Surrogate-model predictions

| Compound | System | Theory | Remark | Transition level below conduction band (0/-2) [eV] |
|---|---|---|---|---|
| monoclinic HfO2 | nearest-neighbour pair of the F_i defect and one Li atom in an interstitial position | ML-estimated HSE06 | shallow levels aren't counted | 0.01 |